# Surrogate-model predictions for known or invented materials (not calculations)

crystal & functional & remark & work of separation [J/m²] \\
\hline
zinc ferrite (100)/copper indium oxide (01$\bar{1}$2), fit 2 & ML-r2SCAN+rVV10 & this method failed a lab check & 1.59 \\
CaMg$_2$Sb$_2$(10$\bar{1}$1)/silver selenide (111) [Fm$\bar{3}$m] & ML-r2SCAN+rVV10 & this method failed a lab check & 0.95 \\
zirconium tritelluride (001)/antimony trisulfide (100) & ML-r2SCAN+rVV10 & this method failed a lab check & 0.26 \\
Pm-3m YPd3(100) on P-3m1 SrMg2Bi2(10-11) & ML-r2SCAN+rVV10 & this method failed a lab check & 1.91 \\
rhombohedral molybdenum disulfide (0001)/cubic lanthanum(111) & ML-r2SCAN+rVV10 & this method failed a lab check & 1.63 \\
NbIr(100)/cubic germanium telluride (110) & ML-r2SCAN+rVV10 & this method failed a lab check & 3.09 \\
praseodymium(0001)/Bi$_2$In$_4$S$_9$(001), fit 2 & ML-r2SCAN+rVV10 & this method failed a lab check & 2.79 \\
xenon difluoride (101)/titanium nitride (100) & ML-r2SCAN+rVV10 & this method failed a lab check & 2.75 \\